ML estimates (not calculations)

Pm-3m RbCaF3(110) on R-3m Ba2NF(10-14) was studied in ML-r²SCAN+rVV10 (remark: this method failed a lab check), where its work of separation equals 0.55 J/m2.

Li on Mg's site in Mg2Cd3Se5 (I-4m2) (in the growth that favours it most) was studied in ML-r²SCAN+rVV10 with HSE06 band edges (remark: further charges may be stable), where its ΔHf (EF = E_VBM + Eg/2) equals 0.31 eV.

monoclinic intermetallic Mo4RePt2(001) (P2_1/m) was studied in ML-r2SCAN meta-GGA, where its WF equals 4.94 eV.

NaScP2O7 (P21/c) was studied in ML-HSE06 hybrid DFT, where its estimated energy band gap equals 7.11 eV.